Approximate values from a learned model for materials that may not exist (not first-principles results):

ML-r2SCAN+rVV10 predicts that ordered Sr$_2$Al$_{0.75}$In$_{0.25}$SnP (space group C2/c) has a vibrational free energy at 50 K of 27.0 meV/atom. ML-r2SCAN+rVV10 predicts that P63mc BeO(11-20) on Fm-3m Pt(100) has a shortest interatomic distance across the interface of 2.19 Å. ML-r2SCAN predicts that InAs$_6$Pd$_8$ (space group Pm) has a Debye velocity of 2.11 km s⁻¹. ML-r2SCAN+U gives NdNiO3 (space group Pnma) a vibrational free energy at 600 K of -59 meV/atom. ML-r2SCAN+rVV10 predicts that LaHfSbO$_5$ (space group P$\bar{4}$) (evaluated at temperature T = 300 K) has a 50% thermal conductivity accumulation frequency of 42.7 1/cm. ML-r2SCAN predicts that MgZrZn11 (space group C2/m) has an α$_s$ (opaque sample) of 36.9 %. ML-r2SCAN gives RaCu(VO$_4$)F (space group P2$_1$2$_1$2$_1$) a calculated density of 6.11 g/cm³. ML-r2SCAN gives ZrPd$_6$Pt$_2$ (space group P4$_2$/mnm) a ρ$_{0λ}$ product of 10.9 ×10⁻¹⁶ Ω m².